Estimated by a model fitted to DFT

## hexagonal Ti5Si3(10-11)/tetragonal W2B(101)
ML-predicted r²SCAN+rVV10 results
ideal work of separation (W_sep): 5.3 J/m²

## Fm-3m HfB12(100) on P6/mmm ZrB2(11-20)
ML-predicted r²SCAN+rVV10 results
ideal work of separation (W_sep): 4.6 J/m²

## C2/m TaSb2(10-1) on Pnnm NiSb2(101)
ML-predicted r²SCAN+rVV10 results
ideal work of separation (W_sep): 1.1 J/m²

## film of Pb(111) on calcium hexaboride-structured LaB6(111)
ML-predicted r²SCAN+rVV10 results
remark: this method has passed no lab check, and failed one on pairs that react
separation work: 0.8 J/m²

## P4/mbm Hf3Ge2(100) on P3221 SiO2(10-10)
ML-predicted r²SCAN+rVV10 results
remark: this method failed a lab check: work of separation
ideal work of separation (W_sep): 3 J/m²

## monoclinic Ta6S(10-1)/cubic GaP(110)
ML-predicted r²SCAN+rVV10 results
remark: this method failed a lab check: work of separation
ideal work of separation (W_sep): 2.4 J/m²

## Al(111) on Si-ended Mo5Si3(110) (W5Si3 structure)
ML-predicted r²SCAN+rVV10 results
remark: this method has passed no lab check, and failed one on pairs that react
separation work: 2.1 J/m²

## Pm-3m PrMg(110) on Im-3m Na(110)
ML-predicted r²SCAN+rVV10 results
ideal work of separation (W_sep): 0.8 J/m²

## P-6m2 NbN(10-12) on Fd-3m LiZn(100)
ML-predicted r²SCAN+rVV10 results
ideal work of separation (W_sep): 2.8 J/m²

## rhombohedral MgTiO3(0001)/monoclinic CaGa4O7(20-1)
ML-predicted r²SCAN+rVV10 results
ideal work of separation (W_sep): 2.3 J/m²

## hexagonal Ni3N(10-11)/hexagonal MgTe(10-10)
ML-predicted r²SCAN+rVV10 results
remark: this method failed a lab check: work of separation
ideal work of separation (W_sep): 1.9 J/m²

## P6422 TaSi2(0001) on R-3m LiPb(10-11)
ML-predicted r²SCAN+rVV10 results
ideal work of separation (W_sep): 1.7 J/m²

## orthorhombic Pd7Se4(010)/tetragonal Nb3Si(110)
ML-predicted r²SCAN+rVV10 results
ideal work of separation (W_sep): 4 J/m²

## hexagonal InGaO3(0001)/hexagonal WS2(0001)
ML-predicted r²SCAN+rVV10 results
ideal work of separation (W_sep): 0.2 J/m²

## trigonal MgAl2C2(10-11)/tetragonal CaMoO4(101)
ML-predicted r²SCAN+rVV10 results
ideal work of separation (W_sep): 1.3 J/m²

## body-centered tetragonal In(101)/L21 Co2FeAl(110)
ML-predicted r²SCAN+rVV10 results
ideal work of separation (W_sep): 2.2 J/m²

## bcc Ta(100)/orthorhombic TlAgTe(001)
ML-predicted r²SCAN+rVV10 results
remark: this method failed a lab check: work of separation
ideal work of separation (W_sep): 2.2 J/m²

## hexagonal VB2(10-11)/hexagonal Be(10-10)
ML-predicted r²SCAN+rVV10 results
ideal work of separation (W_sep): 3.1 J/m²

## film of Ti(0001) on Mo-ended A15-structured Mo3Si(001)
ML-predicted r²SCAN+rVV10 results
remark: this method has passed no lab check, and failed one on pairs that react
separation work: 4.7 J/m²

## tetragonal Ba2SnO4(001)/tetragonal AuI(001)
ML-predicted r²SCAN+rVV10 results
ideal work of separation (W_sep): 0.4 J/m²

## Pm-3m LaPb3(110) on Fd-3m Fe3O4(110)
ML-predicted r²SCAN+rVV10 results
ideal work of separation (W_sep): 1.6 J/m²

## C2/m Ta2Te3(20-1) on Pnma Pt2Ge3(100)
ML-predicted r²SCAN+rVV10 results
ideal work of separation (W_sep): 1 J/m²

## orthorhombic CuTe(001)/C40 NbGe2(10-10)
ML-predicted r²SCAN+rVV10 results
ideal work of separation (W_sep): 1.2 J/m²

## P42/mnm IrO2(100) on P63mc ZnO(10-10)
ML-predicted r²SCAN+rVV10 results
remark: this method failed a lab check: work of separation
ideal work of separation (W_sep): 1.2 J/m²

## P6222 NbGe2(10-10) on Pnma LaLuO3(100)
ML-predicted r²SCAN+rVV10 results
remark: this method failed a lab check: work of separation
ideal work of separation (W_sep): 1.6 J/m²

## cubic Ca(111)/monoclinic LaNbO4(22-1)
ML-predicted r²SCAN+rVV10 results
remark: this method failed a lab check: work of separation
ideal work of separation (W_sep): 1.4 J/m²

## hexagonal TaSi2(0001)/rhombohedral Pt3Te4(0001)
ML-predicted r²SCAN+rVV10 results
ideal work of separation (W_sep): 1.3 J/m²

## tetragonal Ba4As2O(001)/cubic PbTe(100)
ML-predicted r²SCAN+rVV10 results
ideal work of separation (W_sep): 0.7 J/m²

## fcc Ni(110)/C40 NbGe2(0001)
ML-predicted r²SCAN+rVV10 results
ideal work of separation (W_sep): 4.2 J/m²

## perovskite Ti3AlC(111)/CsCl-type HoHg(111)
ML-predicted r²SCAN+rVV10 results
ideal work of separation (W_sep): 2.9 J/m²

## cubic TaIr3(111)/hexagonal YB2(11-20)
ML-predicted r²SCAN+rVV10 results
ideal work of separation (W_sep): 3.7 J/m²

## P6/mmm La10Si8O3(10-10) on C2/c Nb2O5(100)
ML-predicted r²SCAN+rVV10 results
remark: this method failed a lab check: work of separation
ideal work of separation (W_sep): 1.8 J/m²